Within ML-r2SCAN and r2SCAN+rVV10, Sc7In24SbS48 (R3) is found to have a real part of the refractive index of 2.7. monoclinic La$_2$PtGe$_2$ (C2/m) was studied in ML-DFT (r2SCAN), where its bulk/shear modulus ratio equals 2.1. orthorhombic Ca$_4$O$_3$Se (Pmm2) was studied in ML-r2SCAN+rVV10 and r2SCAN, where its largest piezoelectric energy harvesting (PEH) figure of merit equals 3.5 GPa. Within ML-DFT (r2SCAN), orthorhombic Y$_3$Ti$_2$Zn$_2$BC$_4$ (Cmcm) is found to have a stiffness matrix element C$_{66}$ of 86 GPa. NbIr(101) [P4/mmm] on top of PtP$_2$(100) [Pa$\bar{3}$] was studied in ML-r2SCAN+rVV10, where its minimum interfacial distance equals 2.3 Å. monoclinic Y$_2$RhAgGa (P2$_1$/m) was studied in ML-DFT (r2SCAN), where its largest principal plasma frequency equals 3.8 eV. orthorhombic C$_6$H$_2$CaO$_4$S (Pbcm) was studied in ML-r2SCAN+rVV10, where its average sound speed v$_{avg}$ equals 2.9 km s⁻¹. Rb2AcPuO6 (Fm-3m) was studied in ML-r2SCAN shifted to the HSE06 gap + SOC, where its limiting efficiency of a 0.5-micrometre-thick solar cell based on the direct absorption spectrum equals 4 %.